Calculated results with some random noise added

compound, symmetry, system, theory, remark, result
4H-SiC, -, single As atom replacing Si and the C-on-Si substitution side by side, approximate HSE06, at or just beyond a band edge in HSE06, +1/-1 level relative to the VBM 3.15 eV
monoclinic HfO2, P21/c, nearest-neighbor pair of a Ta_Hf substitution and a C_O substitution, approximate HSE06, -, transition level above valence band (+2/-1) 2.96 eV
wurtzite AlN, P63mc, S on the N sublattice next to Si at a site normally held by Al, approximate HSE06, -, transition level above valence band (+1/0) 4.87 eV
monoclinic ZrO2, -, one Ge atom in place of a host Zr atom with Hf occupying one Zr site as its nearest neighbour, approximate HSE06, -, +1/0 thermodynamic level (from VBM) 0.49 eV
zinc-blende GaAs, F-43m, Be_Ga-Cu_Ga pair, approximate HSE06, -, "-2/-3 level, VBM-referenced 0.93 eV"
HfSiO4, I41/amd, Si replacing a Hf atom next to substitutional Y on the Hf sublattice, approximate HSE06, -, 0/-1 thermodynamic level (from VBM) 1.36 eV
"Hf0.5Zr0.5O2 in hafnia's polar orthorhombic form, with Hf and Zr in alternate (001) planes", -, La_Zr substitutional defect paired with N at a site normally held by O at nearest-neighbour distance, approximate HSE06, -, transition level above valence band (+1/0) 1.9 eV